According to ML-r2SCAN with HSE06 band edges, the point defect F_Te in MgCu2SiTeSe3 (Cm, no. 8) (in the growth that favours it most) (remark: further charges may be stable) has an E_form (E_F at midgap) of 2.12 eV.
According to ML-r²SCAN, Na2CF6 (Fm-3m, no. 225) has an effective hole mass of 8.3 m_e.
At the ML-PBEsol level, Cr2GdSi2 (I4/mmm, no. 139) shows an intrinsic resistivity at 300 K of 34.2 uOhm cm.
At the ML-r²SCAN level, PdBi2Hf2La2S2O9 (P21/c, no. 14) shows an ε_∞ of 6.77.
According to ML-r2SCAN0, Zr2SrO5 (I4132, no. 214) has a static k value of 17.3.
At the ML-r2SCAN+rVV10 with HSE06 band edges level, Os(0001) on KTaO3(110) (cubic perovskite structure) shows an electron barrier height of 0.00 eV.
According to ML-r²SCAN, the point defect V_N^0 in Sc5ON4 (Immm, no. 71) (N-rich) has an E_f of 4.54 eV.
According to ML-r²SCAN, Pr5Sc3O12 (Ia-3d, no. 230) has an ε_∞ of 4.08.
At the ML-r²SCAN level, CrGe (chromium monogermanide) (Pbca, no. 61) shows a bulk modulus of 78 GPa.
According to ML-r2SCAN+rVV10 with HSE06 band edges, Si2GeN4 (100) [Aea2] covered by Ta2Ni (110) (remark: this method failed a lab check) has an electron barrier height of 2.71 eV.
According to ML-r²SCAN, a Ta3Y2Si4(100) slab (P21/c, no. 14) has a surface energy σ of 1.70 J m⁻².
At the ML-HSE06 level, Na7Ge3Se7 (P-1) shows an ε_∞ of 4.96.
At the ML-r2SCAN+rVV10 level, a-Si–Te–B–O–N (19.1 at.% Si, 10.1 at.% Te, 5.6 at.% B, 61.9 at.% O and 3.3 at.% N) (remark: a learned potential made the glass) shows a modulus of elasticity of 53 GPa.
At the ML-r2SCAN+rVV10 with HSE06 band edges level, a TiN (100) contact to 1L GaS (remark: this method failed a lab check) shows an electron barrier height of 0.23 eV.
At the ML-r2SCAN+rVV10 level, ZrInBa2S5 (Cmc21, no. 36) shows a bulk modulus of 49.0 GPa.
At the ML-r²SCAN level, the (01-12) surface of Ag3RhBr6 (R-3c) shows a r²SCAN adsorption energy of H of 0.41 eV.
At the ML-r²SCAN level, Hf2SnO5 (P21/c) shows a static k value of 24.1.
According to ML-r2SCAN+rVV10, BaMg2As2 (0001)/Ge (100) (remark: this method failed a lab check) has a work per unit area to separate the interface into two free surfaces of 1.09 J m⁻².
According to ML-r2SCAN+rVV10, amorphous Zr74Ga13Si7Hf6 oxide (remark: a learned potential made the glass) has a mass density of 5.52 g/cm^3.
At the ML-r2SCAN+rVV10 level, double-layer VTe2 (remark: this method failed a lab check) shows an energy per unit area required to separate the layers of 0.361 J m⁻².
At the ML-r2SCAN with hybrid band edges level, Hf0.6Ti0.4O2 on an InGaP2 substrate (remark: a learned potential made the glass; this method failed a lab check) shows a conduction-band offset ΔE_c (insulator minus the semiconductor) of 1.20 eV.
According to ML-r2SCAN+rVV10, TiSb2O7 (Pnna) has an estimated bandgap energy of 2.36 eV.
At the ML-r2SCAN+rVV10 level, a-TiYSe (atomic ratio Ti:Y:Se = 11:11:78) (remark: a learned potential made the glass) shows a formation energy per atom (E_form) of -0.65 eV per atom.
According to ML-HSE06 with spin–orbit coupling, the GeSn (12.5% Sn)/ZnCdS (68.75% Zn) heterojunction grown on Al0.3125Ga0.6875As(001) (remark: this method failed a lab check) has a VBO (first layer relative to the second layer) of 2.17 eV.